Machine-learning estimates, not calculations

| formula | symmetry | system | functional | result |
|---|---|---|---|---|
| rhombohedral LiTaO3 | - | Mn on interstitial sites, q = +3 | ML-r2SCAN | migration barrier 1.86 eV |
| rock-salt MgO | - | Cd atom at an interstitial site in charge state 0 | estimated HSE06 | long-range migration barrier 0.84 eV |
| HfO2 | - | +3 state of W_int, polar orthorhombic | surrogate r2SCAN | migration barrier 3.05 eV |
| θ-Al2O3 | - | I in interstitial configuration with charge -1 | estimated HSE06 | activation energy for migration 1.16 eV |
| anatase TiO2 | - | Fe_Ti + V_Ti complex with charge -5 | surrogate r2SCAN | activation energy for migration 1.97 eV |
| germanium | - | interstitial Lu atoms with charge +1 | surrogate HSE06 | migration barrier 1.54 eV |
| MoS2 | P63/mmc | H(i)(+1), bulk 2H | ML-estimated r2SCAN | migration barrier 0.54 eV |
| GeO2 | P42/mnm | vanadium migration by the interstitial mechanism, rutile, charge +3 | ML-estimated hybrid DFT (HSE06) | migration barrier 1.03 eV |
| SnO2 | - | 0 state of S on interstitial sites, rutile | estimated r2SCAN | activation energy for migration 0.73 eV |
| zinc-blende BAs | - | interstitial O atoms with charge -2 | estimated HSE06 | migration barrier 1.87 eV |
| GaSb | F-43m | Zr migration by the interstitial mechanism, zinc-blende, charge +4 | ML-estimated r2SCAN | migration energy 1.56 eV |
| 4H-SiC | - | I_Si bound to a nearest-neighbour Si vacancy carrying total charge -2 | ML-predicted r2SCAN | kinetic barrier to long-range diffusion 3.74 eV |